Learned estimates of DFT results for real and hypothetical materials (not simulated directly):

According to ML-HSE06, a Se vacancy (V_Se) in tetragonal BeNa2Se4Si (I-42m) (remark: further charges may be stable) has an E(+1/0) - E_VBM of 1.11 eV.